Surrogate-model predictions

surrogate r2SCAN+rVV10 gives P6_3/m Nb3Se4(10-10) on R-3m Ba2NF(0001) (remark: this method failed a lab check: work of separation) a work of separation of 0.76 J/m².

surrogate r2SCAN+rVV10 predicts that I4/mmm HfH2(112) on Fm-3m La(100) has a work of separation of 2.05 J/m².

surrogate r2SCAN+rVV10 gives P6_3/mmc Tc(10-11) on P6_3/mmc Ti2AlN(0001) a work of separation of 5.85 J/m².

surrogate r2SCAN+rVV10 predicts that P6_3/mmc WB2(0001) on Pnma SrTa2O6(100) (remark: this method failed a lab check: work of separation) has a work of separation of 1.68 J/m².

surrogate r2SCAN+rVV10 predicts that the W5Si3(101)/TiAl(101) interface (remark: this method has passed no lab check, and failed one on pairs that react) has a work of separation of 4.03 J/m².

surrogate r2SCAN+rVV10 gives P6_3/mmc Sr(0001) on Fm-3m Mg2Sn(111) (remark: this method failed a lab check: work of separation) a work of separation of 0.98 J/m².

surrogate r2SCAN+rVV10 predicts that Fm-3m ScSe(100) on C2/m TaAs2(10-1) has a work of separation of 1.4 J/m².

surrogate r2SCAN+rVV10 gives the layered boron nitride-type BN(0001)/Pb(001) interface (remark: this method failed its lab check) a work of separation of 0.3 J/m².

surrogate r2SCAN+rVV10 predicts that Cmcm NiB(010) on P-3m1 CaZn2P2(0001) (remark: this method failed a lab check: work of separation) has a work of separation of 1.26 J/m².

surrogate r2SCAN+rVV10 predicts that Pnma Ru2Si(010) on Imm2 Cu2SnTe3(010) has a work of separation of 1.89 J/m².

surrogate r2SCAN+rVV10 gives P6_3/m Nb3Te4(10-10) on R-3m SrSn2As2(0001) a work of separation of 0.72 J/m².

surrogate r2SCAN+rVV10 gives Fm-3m MgO(100) on Fm-3m TmN(100) a work of separation of 0.64 J/m².

surrogate r2SCAN+rVV10 predicts that Pmmn Cu3Al(100) on P-3m1 BaMg2Bi2(10-11) (remark: this method failed a lab check: work of separation) has a work of separation of 1.06 J/m².

surrogate r2SCAN+rVV10 predicts that Fm-3m NiSi2(111) on Pm-3n Nb3Au(111) has a work of separation of 3.91 J/m².